Estimates, from a fitted model

Columns: ML-estimated volume per atom [Å^3]; ML-estimated formation energy [eV/atom]; ML-estimated polycrystalline bulk modulus [GPa]
PrCoAs: 19.83 -0.9 99
In2SrSe4: 28.9 -1.1 32.5
NiZr2P5 (Pnma, No. 62): 15.92 -1.0 143
Pd8H6CrN4O6Se2: 12.68 -0.45 59
CrZrP: 14.87 -1.0 165
BaGaAsO0.9F0.1: 22.1 -1.8 61
AsH6FS4: 14.89 -0.36 10.9
ordered Na1.5Li1.5RhF6: 11.83 -2.6 46.6
IrC2NCl2O3 (Cc, No. 9): 18.09 -0.61 15.4
RbAlI3: 41.9 -1.2 11.4
SmRb3Si2O7: 16.90 -3.0 66
Cd12Ti17Al8O58: 11.23 -2.8 164
GaO: 14.67 -2.0 95
Bi4P4H12N2O19: 11.04 -1.5 41.4
Tm2BaS4: 25.0 -2.4 67
NiSrGeH: 17.46 -0.55 62
Eu2NCl: 22.8 -1.9 54
Al4As4HgTe: 24.5 -0.48 67
Ru6Sc2Si: 14.88 -0.43 223
In4CdAs4S: 27.4 -0.37 58
Ni3Gd2: 17.69 -0.36 90
Mo3Te10Br3: 29.9 -0.28 25.4
HgAg2Tm2Se5: 24.4 -1.1 54
K6PO5Cl: 20.4 -2.2 32.1